According to ML-DFT (r2SCAN), Mg2TaN3 [C2/c] has a static ε_r of 18.

According to ML-PBE0, Ga3BiS6 [P21] has a static ε_r of 17.

According to ML-r²SCAN+rVV10, beryllium diphosphide [I41/a] has a static ε_r of 9.

According to ML-DFT (r2SCAN), Ba5(AsO4)3F [P4/ncc] has a static ε_r of 12.

According to ML-DFT (r2SCAN), K2Bi2(TeO3)3F2 [Cm] has a static ε_r of 24.

According to ML-r²SCAN+U+rVV10 and HSE06, Cs3RbIn2FeCl12 [R-3m] has a static ε_r of 7.

According to ML-r²SCAN and r²SCAN+rVV10, Sn2WS4 [I-42m] has a static ε_r of 23.

According to ML-r²SCAN+U and HSE06, CrHfNbO6 [P42nm] has a static ε_r of 29.